Estimated by a model fitted to DFT

When TiAl₃(101) (I4/mmm)/Na₃OCl(110) (Pm-3m) is calculated with ML-estimated r²SCAN+rVV10 (remark: this method failed a lab check: work of separation), the interface separation energy is 1.37 J m-2.

We ran ML-estimated r²SCAN+rVV10 on Fddd SrN6(001) on Ima2 Ba2In2O5(100) and found that its interface separation energy is 1.08 J m-2.

We ran ML-estimated r²SCAN+rVV10 on the interface between Au(001) and N-terminated ε-Fe2N-type Ta₂N(0001) (remark: this method has passed no lab check, and failed one on pairs that react) and found that its work of interfacial separation per unit area is 1.53 J m-2.

When Bi₂SiO₅(110) (Cmc2₁)/Cs₂O(10-14) (R-3m) is calculated with ML-estimated r²SCAN+rVV10, the interface separation energy is 0.78 J m-2.

When Fd-3m LuIr2(100) on I4/mmm Hf3Te2(001) is calculated with ML-estimated r²SCAN+rVV10, the interface separation energy is 1.57 J m-2.

When PbZrO₃(001) (Pbam)/AlAs(110) (F-43m) is calculated with ML-estimated r²SCAN+rVV10, the interface separation energy is 1.26 J m-2.

We ran ML-estimated r²SCAN+rVV10 on Ni₃C(10-14) (R-3c)/Tb(10-11) (P6₃/mmc) and found that its interface separation energy is 4.44 J m-2.

We ran ML-estimated r²SCAN+rVV10 on Pm-3m PaIr3(110) on R-3m MoB2(10-14) and found that its interface separation energy is 4.14 J m-2.

When Im-3m W(111) on Im-3m Nb(100) is calculated with ML-estimated r²SCAN+rVV10, the interface separation energy is 5.25 J m-2.

When the interface between CuPd(110) and C-terminated antiperovskite-type Ti₃AlC(001) is calculated with ML-estimated r²SCAN+rVV10 (remark: this method has passed no lab check, and failed one on pairs that react), the work of interfacial separation per unit area is 3.42 J m-2.

When MoTe₂(001) (P2₁/m)/TaTe₂(20-1) (C2/m) is calculated with ML-estimated r²SCAN+rVV10, the interface separation energy is 0.36 J m-2.

When Amm2 BaTiO3(100) on I-42m Cu2CdSnS4(001) is calculated with ML-estimated r²SCAN+rVV10, the interface separation energy is 0.87 J m-2.

We ran ML-estimated r²SCAN+rVV10 on WC(10-10) (P-6m2)/LaGa₂(10-11) (P6/mmm) and found that its interface separation energy is 2.84 J m-2.

We ran ML-estimated r²SCAN+rVV10 on LuRh₂(100) (Fd-3m)/Li₃P(0001) (P6₃/mmc) (remark: this method failed a lab check: work of separation) and found that its interface separation energy is 2.05 J m-2.

We ran ML-estimated r²SCAN+rVV10 on CuAu₃(111) (Pm-3m)/ZnWO₄(010) (P2/c) (remark: this method failed a lab check: work of separation) and found that its interface separation energy is 0.65 J m-2.

When Pm-3n Mo3Ge(100) on Cmc21 WP2(010) is calculated with ML-estimated r²SCAN+rVV10, the interface separation energy is 3.23 J m-2.